These calculated values have been blurred a little, so none is exact.

Property: transition level above valence band (+3/+2); system: the N_O–Cu_i pair in corundum (aluminium oxide); approximate r2SCAN value: 0.44 eV.
Going by approximate r2SCAN (VASP, relaxed), the segregation energy from the bulk for substitutional B on Si site 1 of plane 3, with 4 Si nearest neighbors, in sample 3 of an amorphous Zr0.50Si0.50 contact to Si should be about -0.71 eV.
Our approximate r2SCAN estimate of the segregation energy (from the interior of Ge) for S substituting for Ge or Si at the Ge/Si(110) heterointerface (1.59×10¹⁴ atoms/cm²) is about 0.03 eV.
The approximate r2SCAN+rVV10 functional places the work of separation for Au(111) deposited on calcite-type CaCO3(10−14) (remark: this method failed a lab check: a work of adhesion's change between two substrates) at 0.91 J/m².
